ML estimates for real and hypothetical materials (not simulated directly).

With ML-r2SCAN+SOC, we obtain for Ba$_{2}$GeSe$_{4}$ [Ama2, no. 40] a magnitude of the valence-band spin splitting of 0.18 meV.

Calculations on Sn2GeO6 [P212121] with ML-r2SCAN+SOC yield a magnitude of the valence-band spin splitting of 0.12 meV.

Calculations on CrSe$_{3}$O$_{9}$ [Cc, no. 9] with ML-r2SCAN+SOC yield a magnitude of the valence-band spin splitting of 0.46 meV.

Calculations on PCl$_{4}$F [I-4, no. 82] with ML-r2SCAN+SOC yield a magnitude of the valence-band spin splitting of 0.67 meV.

Calculations on Sr2O(CN2) [R-3m] with ML-r2SCAN+SOC yield a magnitude of the valence-band spin splitting of 0.00 meV.

Calculations on NaGaSi2O6 [P21/c] with ML-r2SCAN+SOC yield a magnitude of the valence-band spin splitting of 0.00 meV.

Calculations on ordered Mg$_{0.875}$Zn$_{0.125}$SnO$_{3}$ [Pca2$_{1}$, no. 29] with ML-r2SCAN+SOC yield a magnitude of the valence-band spin splitting of 0.03 meV.

With ML-r2SCAN+SOC, we obtain for Cu$_{2}$Ag$_{4}$Hg$_{3}$I$_{12}$ [P-42m, no. 111] a magnitude of the valence-band spin splitting of 0.08 meV.

With ML-r2SCAN+SOC, we obtain for BaBi$_{2}$Al$_{4}$O$_{12}$ [I4/m, no. 87] a magnitude of the valence-band spin splitting of 0.00 meV.

Calculations on La$_{4}$Ti$_{3}$Se$_{12}$ [P-1, no. 2] with ML-r2SCAN+SOC yield a magnitude of the valence-band spin splitting of 0.00 meV.

Calculations on Y$_{2}$Th$_{2}$O$_{7}$ [Pmn2$_{1}$, no. 31] with ML-r2SCAN+SOC yield a magnitude of the valence-band spin splitting of 6.84 meV.

Calculations on CsSrB$_{3}$O$_{6}$ [P321, no. 150] with ML-r2SCAN+SOC yield a magnitude of the valence-band spin splitting of 0.16 meV.

Calculations on YAgSnS$_{4}$ [Imma, no. 74] with ML-r2SCAN+SOC yield a magnitude of the valence-band spin splitting of 0.00 meV.

With ML-r2SCAN+SOC, we obtain for Cs2Hg(SO3)2 [R-3m] a magnitude of the valence-band spin splitting of 0.00 meV.

Calculations on KO$_{3}$ [Aea2, no. 41] with ML-r2SCAN+SOC yield a magnitude of the valence-band spin splitting of 0.01 meV.

With ML-r2SCAN+SOC, we obtain for Ca$_{3}$TcH$_{7}$ [P6$_{3}$/mmc, no. 194] a magnitude of the valence-band spin splitting of 0.00 meV.